Surrogate-model predictions

According to estimated r2SCAN+rVV10, Imma BaAg₂(011)/Pnma IrGe(011) has an ideal work of separation of 2.02 J m⁻².
At the estimated r2SCAN+rVV10 level, Fm-3m HfN(100)/P6/mmm YSi₂(10-10) shows an ideal work of separation of 1.83 J m⁻².
According to estimated r2SCAN+rVV10, P6/mmm VB₂(10-11)/R-3m BaGeF₆(01-12) (remark: this method failed a lab check: work of separation) has an ideal work of separation of 0.67 J m⁻².
At the estimated r2SCAN+rVV10 level, I-42d MgGeAs2(001) on P63/mmc AgAlO2(10-10) shows an ideal work of separation of 1.09 J m⁻².
At the estimated r2SCAN+rVV10 level, TiN(001) in contact with HfSi₂(111) (C49 structure) (remark: this method has passed no lab check, and failed one on pairs that react) shows an ideal work of separation of 1.56 J m⁻².
At the estimated r2SCAN+rVV10 level, P6₃/mmc C(0001)/Cmcm VB(111) shows an ideal work of separation of 0.31 J m⁻².
According to estimated r2SCAN+rVV10, La(001) on PdSi(111) (MnP structure) (remark: this method has passed no lab check, and failed one on pairs that react) has an ideal work of separation of 2.9 J m⁻².
At the estimated r2SCAN+rVV10 level, Li(110) in contact with LaB₆(111) (calcium hexaboride structure) (remark: this method has passed no lab check, and failed one on pairs that react) shows an ideal work of separation of 1.43 J m⁻².
According to estimated r2SCAN+rVV10, P6₃/mmc NiAs(10-11)/Fdd2 Au₂O₃(010) (remark: this method failed a lab check: work of separation) has an ideal work of separation of 2.59 J m⁻².
According to estimated r2SCAN+rVV10, F-43m GaSb(111)B on Fm-3m Rb2O(111) has an ideal work of separation of 1.03 J m⁻².
At the estimated r2SCAN+rVV10 level, P6₃/mcm Sc₅Si₃(0001)/Fm-3m CaF₂(111) (remark: this method failed a lab check: work of separation) shows an ideal work of separation of 0.89 J m⁻².
At the estimated r2SCAN+rVV10 level, P4₂/mnm IrO₂(110)/Fm-3m Ca(100) shows an ideal work of separation of 4.01 J m⁻².
At the estimated r2SCAN+rVV10 level, F-43m AlP(110)/R-3m NaScO₂(0001) shows an ideal work of separation of 0.5 J m⁻².
According to estimated r2SCAN+rVV10, Fd-3m Lu2Ti2O7(110) on P-3m1 AgScSe2(0001) has an ideal work of separation of 0.88 J m⁻².
At the estimated r2SCAN+rVV10 level, I4/mcm Mo5Ge3(101) on P63/mmc Tc(0001) shows an ideal work of separation of 4.46 J m⁻².
At the estimated r2SCAN+rVV10 level, Ibam Ba₂ZnAs₂(010)/I4₁/amd TbVO₄(100) shows an ideal work of separation of 0.97 J m⁻².
At the estimated r2SCAN+rVV10 level, I4/mcm Nb₅Ge₃(101)/I4/m Ti₅Te₄(100) shows an ideal work of separation of 1.64 J m⁻².
At the estimated r2SCAN+rVV10 level, P2₁/m ZrTe₃(001)/I4₁/amd MoB(001) shows an ideal work of separation of 1.03 J m⁻².
According to estimated r2SCAN+rVV10, P6₃/mmc InSe(0001)/Fm-3m ZrO₂(111) has an ideal work of separation of 0.27 J m⁻².
At the estimated r2SCAN+rVV10 level, Pm-3m SrMg(111)/P6₃/mmc Pt₂B(0001) shows an ideal work of separation of 3.2 J m⁻².
At the estimated r2SCAN+rVV10 level, P63/mmc ZrNi3(10-10) on I4/mmm In(110) shows an ideal work of separation of 2.95 J m⁻².
At the estimated r2SCAN+rVV10 level, Fm-3m Pb(110)/R-3m CuGaO₂(01-12) (remark: this method failed a lab check: work of separation) shows an ideal work of separation of 0.64 J m⁻².
According to estimated r2SCAN+rVV10, P-3m1 SiTe₂(0001)/P6₃/mcm Ti₅Si₃(0001) has an ideal work of separation of 2.72 J m⁻².
According to estimated r2SCAN+rVV10, Fm-3m NaBr(100)/Fm-3m RbF(100) has an ideal work of separation of 0.22 J m⁻².